In place of calculations or measurements, all entries below give a machine-learned model's estimate of what the named method would yield. Some random noise has been added.

For a defect pair of a P atom occupying a Zn lattice site and Pt at an interstitial site (P_Zn–Pt_i) in zinc oxide (ZnO), estimated HSE06 gives the binding energy of the complex for neutral defects (positive = bound) as 1.6 eV.
Q: What is the estimated r2SCAN dopant segregation energy for Cu₃Se₂ on Si(001) with one Ag atom in an interstitial position at the interface (remark: an idealized interface)? A: -1.8 eV.
Estimated best-site segregation energy for the vanadium interstitial at the Si(111) face beneath a layer of YGe (remark: an idealized interface) (estimated r2SCAN): -1.6 eV.
For a layer of Al(001) on a substrate of LiF(001) with Cl at a dose of 1.3e15 cm^-2 sandwiched between them (remark: this method failed a lab check: a work of adhesion's change between two substrates), estimated r2SCAN+rVV10 gives the interfacial work of separation as 0.48 J m-2.
The entry for one Ru atom in an interstitial position at an interface site in the YGe/Si(110) stack (remark: an idealized interface) records the estimated r2SCAN interfacial dopant segregation energy as about -3.0 eV.
